MgTaPd14 intermetallic (space group #123) by ML-r²SCAN => shear modulus μ 59 GPa